At the ML-r2SCAN+D3 level, amorphous Ge–Si–As–Se–S (6 at.% Ge, 11 at.% Si, 20 at.% As, 40 at.% Se and 23 at.% S) (remark: a learned potential made the glass) shows an estimated gap without tail states of 2.0 eV.
According to ML-HSE, Sc3Zn3Ga2CoO12 (P42/mmc) has a static dielectric constant ε_0 of 14.
According to ML-r2SCAN+rVV10 with HSE06 band edges, Cu substituting for Zn in ordered Zn0.2Cd0.8Se (I-4m2) (in the growth that favours it most) (remark: further charges may be stable) has a defect formation energy at mid-gap of 0.4 eV.
According to ML-r2SCANh, Fr2Ac4Sb2Te3Se (P-1) has a high-frequency dielectric constant of 6.4.
At the ML-HSE06 + spin-orbit coupling level, In0.1875Al0.25Ga0.5625As/ZnSTe (Te fraction 0.6875), (001) orientation, at the in-plane lattice constant of ZnS0.6875Se0.3125 (remark: this method failed a lab check) shows a CBO (second layer − the first layer) of 0.2 eV.
According to an ML model of the study of adsorption in HSE06+D4 (starting from r2SCAN's structures), the Zr3MnN (100) surface (Cmcm) has a N* adsorption energy ΔE_ads (hybrid DFT, HSE06+D4) of -2.7 eV.
At the ML-r2SCAN and r2SCAN+rVV10 level, SrLaSbS4 (Pnma) shows a static dielectric constant ε_0 of 25.
At the ML-r²SCAN level, crystalline TaPt deposited on a-HfSiO4, with 2 O/nm² at the interface (remark: a learned potential made the glass) shows a work of separation W_sep without relaxation of 2.0 J/m^2.
At the ML-r²SCAN level, Cu2ThSe3 (Cmcm) shows a high-frequency dielectric constant of 10.
According to an ML model of the study of adsorption in HSE06+D4 (starting from r2SCAN's structures), the La3Te (111) surface (Pm-3m) has a H* adsorption energy ΔE_ads (hybrid DFT, HSE06+D4) of -1.0 eV.
At the ML-r²SCAN level, Ba3ZrPbO6 (Pnma) shows a bulk modulus of 80 GPa.
According to ML-r²SCAN, Mg3Ga2N4 (C2/c) has a rigidity modulus of 83 GPa.
According to ML-r2SCAN+rVV10 with HSE06 band edges, monolayer PdSe2 on a TiN(110) electrode (remark: this method failed a lab check) has a Schottky barrier Φ_n of 1.0 eV.
According to ML-HSE06 + spin-orbit coupling, AlGaAs (Al fraction 0.875)/Zn0.75Cd0.25S0.375Se0.625, (001) orientation, at the in-plane lattice constant of GaAs (remark: this method failed a lab check) has a VBO (first layer − the second layer) of 0.7 eV.
At the ML-r2SCAN on a learned potential's paths level, In diffusion via vacancies in SrMgIn6 (Amm2) (path: the easiest) shows a migration energy ΔE_m of 0.3 eV.
At the ML-r2SCAN+rVV10 with HSE06 band edges level, the CeO2(110)–Cr(110) interface shows a Schottky barrier Φ_n of 0.5 eV.
According to ML-r2SCAN, quasi-harmonic to first order, Hf6Ba5 (Ibam) has a r2SCAN-calculated average linear thermal expansivity at T = 300 K of 14 ×10⁻⁶ K⁻¹.
According to ML-r2SCAN with HSE06 band edges, Nb substituting for Hf in HfMo2O8 (C2/c) (remark: further charges may be stable) has a (1+/0) defect level above the top of the valence band of 3.4 eV.
According to ML-r²SCAN, a Ti5Ge3/AlN(10-10) Schottky junction has an areal energy density of the interface of 2.1 J/m^2.
At the ML-r2SCAN with HSE06 band edges level, a vacancy on the Cd sublattice in AgCuCdSnS4 (I-4) (in the growth that favours it most) (remark: further charges may be stable) shows a defect formation energy at mid-gap of 1.6 eV.
According to ML-r²SCAN, Ca3Mn6Zn4GaSi8 (Cmmm) has a direction-averaged coefficient of linear thermal expansion (CLTE) at 300 K of 15 ×10⁻⁶ K⁻¹.
At the ML-r²SCAN level, amorphous Zr0.64Al0.36Ox (remark: a learned potential made the glass) shows a low-frequency dielectric constant of 19.
At the ML-r²SCAN level, LiGe2O2(AsO4) (C2/c) shows a direction-averaged coefficient of linear thermal expansion (CLTE) at 300 K of 11 ×10⁻⁶ K⁻¹.
According to ML-r2SCAN with HSE06 band edges, interstitial H in Mg3HgS4 (P-43m) (in the growth that favours it most) (remark: further charges may be stable) has a defect formation energy at mid-gap of 1.1 eV.